# Predictions of a model fitted to DFT for real and hypothetical materials (not calculations)

Calculations on Hg3AsSe4Br [P63mc] with ML-r²SCAN+rVV10 and r²SCAN yield a largest squared thickness coupling factor of 1.5 %.
With ML-r²SCAN+U and HSE06, we obtain for tetragonal LiCoSiO4 [P4_122, tetragonal] a largest squared thickness coupling factor of 0.0 %.
Calculations on hexagonal FrZnBe3F9 [P-6c2, hexagonal] with ML-r²SCAN yield a largest squared thickness coupling factor of 0.1 %.
Calculations on tetragonal CrSnZrO6 [P4_2nm, tetragonal] with ML-r²SCAN+U and HSE06 yield a largest squared thickness coupling factor of 0.4 %.
With ML-r²SCAN+rVV10 and r²SCAN, we obtain for tetragonal C2H2ThO4 [P4_32_12, tetragonal] a largest squared thickness coupling factor of 0.0 %.
Calculations on rhombohedral ZnCr2HfO6 [R3, rhombohedral] with ML-r²SCAN+U and HSE06 yield a largest squared thickness coupling factor of 2.1 %.
With ML-r²SCAN, we obtain for triclinic LiAl2GeS5 [P1, triclinic] a largest squared thickness coupling factor of 1.7 %.
Calculations on orthorhombic Cs2Ga2Si3O10 [Fdd2, orthorhombic] with ML-r²SCAN yield a largest squared thickness coupling factor of 2.7 %.
With ML-r²SCAN+U and HSE06, we obtain for CaNiCrO6 [P312] a largest squared thickness coupling factor of 0.3 %.
With ML-r²SCAN, we obtain for tetragonal BeSiAs2 [I-42d, tetragonal] a largest squared thickness coupling factor of 0.2 %.
Calculations on Tl3IrF7 [Cm] with ML-PBEsol+U yield a largest squared thickness coupling factor of 4.6 %.
With ML-r²SCAN, we obtain for Cu2ZnPTeSe3 [Cm] a largest squared thickness coupling factor of 0.2 %.
Calculations on orthorhombic MnBeSe2 [Pna2_1, orthorhombic] with ML-r²SCAN yield a largest squared thickness coupling factor of 0.2 %.
Calculations on orthorhombic TeMoO6 [Amm2, orthorhombic] with ML-r²SCAN yield a largest squared thickness coupling factor of 0.9 %.
Calculations on orthorhombic Ag6NbVS8 [Cmc2_1, orthorhombic] with ML-r²SCAN+rVV10 and r²SCAN yield a largest squared thickness coupling factor of 0.3 %.
With ML-r²SCAN+U and HSE06, we obtain for Mn2Zn4Ni9SnS6O21 [R3] a largest squared thickness coupling factor of 0.5 %.
Calculations on tetragonal ZnMnHfO4 [P4_122, tetragonal] with ML-r²SCAN+U and HSE06 yield a largest squared thickness coupling factor of 0.1 %.
With ML-r²SCAN, we obtain for orthorhombic ScAlN2 [Pmc2_1, orthorhombic] a largest squared thickness coupling factor of 28.7 %.
Calculations on orthorhombic Te2SO7 [Pmn2_1, orthorhombic] with ML-r²SCAN+rVV10 and r²SCAN yield a largest squared thickness coupling factor of 16.6 %.
Calculations on tetragonal Ta3Ti5As3O13 [I4_1md, tetragonal] with ML-PBEsol+U yield a largest squared thickness coupling factor of 2.3 %.
Calculations on tetragonal AgMg2AlS4 [I-42m, tetragonal] with ML-r²SCAN+rVV10 and r²SCAN yield a largest squared thickness coupling factor of 1.6 %.
With ML-r²SCAN, we obtain for Sc5Pa5Ti4Si6O40 [I-4m2] a largest squared thickness coupling factor of 0.2 %.
With ML-r²SCAN+rVV10 and r²SCAN, we obtain for monoclinic AsOF [Cc, monoclinic] a largest squared thickness coupling factor of 20.8 %.
With ML-r²SCAN+rVV10 and r²SCAN, we obtain for Ag3TaTe4 [P-43m] a largest squared thickness coupling factor of 0.5 %.